| compound | space group | method | remark | result |
|---|---|---|---|---|
| Nb(110) [Im-3m] on top of Hf3Ge2(100) [P4/mbm] | - | ML-r2SCAN+rVV10 | this method failed a lab check | interface separation energy 3.67 J/m² |
| SrNbO3(010) [Pnma] on top of WP2(111) [Cmc2_1], lattice match 3 | - | ML-r2SCAN+rVV10 | this method failed a lab check | interface separation energy 2.19 J/m² |
| Sc12Ga10Ag3BiPt5 | P4/mmm | ML-r²SCAN | - | ωp 2.84 eV |
| interface of In0.0625Al0.625Ga0.3125As with GaP0.5625As0.4375, strained to In0.3125Ga0.6875As (001) | - | ML-HSE06 + SOC | this method failed a lab check | valence band offset (first layer relative to the second layer) -0.26 eV |